Estimated by a model fitted to DFT

surrogate r²SCAN+rVV10 gives orthorhombic Ba3P4(110) on a cubic LaP(100) substrate a work of separation of 0.72 J/m².

surrogate r²SCAN+rVV10 gives Mg-terminated KMgF3(001) with a TiAl(101) overlayer (remark: this method failed a lab check: a work of adhesion's change between two substrates) a work of separation of 0.72 J/m².